Surrogate-model predictions

HfO₂ (hafnium oxide) (Pca2₁), Li-W pair (Liᵢ–W_Hf); ML-predicted HSE06 hybrid DFT; binding energy (energy cost of separating the pair) for (W_Hf-Liᵢ)²⁺ from W_Hf⁺ + Liᵢ⁺ 0.12 eV
2H-MoS2 (P63/mmc), Hf on Mo's site next to interstitial Cu; estimated HSE06 hybrid DFT; binding energy (energy cost of separating the pair) for (Hf_Mo-Cuᵢ)⁰ from Hf_Mo⁻ + Cuᵢ⁺ 0.71 eV
germanium-I, Mo-Al pair (MoGe–AlGe); ML-predicted HSE06 hybrid DFT; binding energy (energy cost of separating the pair) for (Al_Ge-Mo_Ge)⁺ from Al_Ge⁻ + Mo_Ge²⁺ 0.79 eV
alpha-quartz SiO2 (P3221), interstitial N next to interstitial O; ML-HSE06 hybrid DFT; binding energy (energy cost of separating the pair) for (Nᵢ-Oᵢ)⁺ from Nᵢ⁺ + Oᵢ⁰ 2.35 eV
wurtzite aluminum nitride, N-C pair (Nᵢ–C_N); ML-HSE06 hybrid DFT; binding energy (energy cost of separating the pair) for (C_N-Nᵢ)²⁺ from C_N⁺ + Nᵢ⁺ 3.13 eV
3C-silicon carbide, vacancy-Sc pair (VC–ScSi); ML-predicted HSE06 hybrid DFT; binding energy (energy cost of separating the pair) for (Sc_Si-v_C)⁰ from Sc_Si⁻ + v_C⁺ 2.56 eV
cubic indium phosphide (F4̄3m), Ga-Ga pair (GaP–GaIn); ML-estimated HSE06 hybrid DFT; binding energy (energy cost of separating the pair) for (Ga_In-Ga_P)⁻ from Ga_In⁰ + Ga_P⁻ 0.3 eV
α-alumina, Na-Fe pair (Naᵢ–Fe_Al); ML-estimated HSE06 hybrid DFT; binding energy (energy cost of separating the pair) for (Fe_Al-Naᵢ)²⁻ from Fe_Al⁻ + Naᵢ⁻ 1.42 eV